Estimates from a network trained on simulations for materials that may not exist

NaBeAsO<sub>4</sub> in I-4, tetragonal
functional: ML-HSE06
estimated band gap: 6.46 eV

C26H22N4O4 in P4/nbm
functional: ML-HSE06
estimated band gap: 3.05 eV

silver platinum bromide Ag<sub>3</sub>PtBr<sub>6</sub> in P2<sub>1</sub>/c, monoclinic
functional: ML-HSE06
estimated band gap: 0.96 eV

C<sub>11</sub>H<sub>10</sub>Cu<sub>2</sub>I<sub>2</sub>N<sub>2</sub>S in P-1, triclinic
functional: ML-HSE06
estimated band gap: 2.51 eV

RaInIO6 in P312
functional: ML-DD-r2SCANH with spin-orbit coupling
estimated band gap: 5.53 eV

Sc2HfNb3N6 in C2/m
functional: ML-HSE06
estimated band gap: 0.00 eV

barium cadmium mercury selenide BaCd<sub>2</sub>HgSe<sub>4</sub> in P-4m2, tetragonal
functional: ML-evGW0
estimated band gap: 1.76 eV

NiSc3O6 in Pa-3
functional: ML-HSE06
estimated band gap: 2.65 eV